Estimated by a model fitted to DFT

When C2/m NbTe2(20-1) on P63/mmc Ho(10-11) is calculated with surrogate r2SCAN+rVV10, the work of interfacial separation is 1.87 J/m².
We ran surrogate r2SCAN+rVV10 on Fm-3m BaO(100) on F-43m AgI(110) and found that its work of interfacial separation is 0.48 J/m².
We ran surrogate r2SCAN+rVV10 on R-3m Ba3As2O8(0001) on top of P6_3/mmc BN(0001) and found that its work of interfacial separation is 0.37 J/m².
When P213 RhSi(110) on P42/mnm SnO2(100) is calculated with surrogate r2SCAN+rVV10 (remark: this method failed a lab check: work of separation), the work of interfacial separation is 2.42 J/m².